Q: What does ML-r²SCAN+rVV10 with HSE06 band edges give for a film of Co2MnAl(100) [Fm-3m] on BeO(11-20) [P63mc] (remark: this method failed a lab check)?
A: The Φ_Bn is 4.83 eV.

Task: estimate the ML-HSE06 result for the (11-2) surface of LiPr2TaO6 in P21/c (from the bulk band edges) (remark: 4f levels left out).
Answer: VBM depth below vacuum 7.52 eV